Estimates from a network trained on simulations for possibly hypothetical materials (not first-principles results)

ZrSiSe(001) contact on CuBSe2(101) / ML-r2SCAN+rVV10 with HSE06 band edges (remark: this method failed a lab check) / n-type Schottky barrier 2.0 eV
interface of Ga0.1875In0.8125As with Al0.875In0.125As0.0625P0.9375, (110) orientation, at the in-plane lattice constant of AlSb / ML-HSE06 + SOC (remark: this method failed a lab check) / CBO (Al0.875In0.125As0.0625P0.9375 − In0.8125Ga0.1875As) 0.5 eV
amorphous Ti0.9Y0.1O1.95 on monolayer MoSe2 / ML-r2SCAN with hybrid band edges (remark: a learned potential made the glass; this method failed a lab check) / CBO (Ti0.9Y0.1O1.95 − MoSe2) 0.2 eV
orthorhombic Y2Sc4SiB2 in Pmc21, (112) face / ML-r2SCAN+rVV10 / vacuum work function 3.1 eV
rhombohedral Ge3Au5 in R-3m, (10-11) face / ML-BEEF-vdW, on RPBE's structures / ΔE_OH* (BEEF-vdW) 0.0 eV
monoclinic Ba3Zn2Sn2 in C2/m, neutral vacancy on the barium sublattice, Ba-rich / ML-r2SCAN / energy of formation 2.2 eV
trigonal Si2GeTe18W8Au in P-3m1 / ML-PBEsol / bulk resistivity at room temperature 129 μΩ cm
a-(SiO2)0.817(Na2O)0.124(P2O5)0.059 / ML-r2SCAN+rVV10 (remark: a learned potential made the glass) / Young's modulus 53 GPa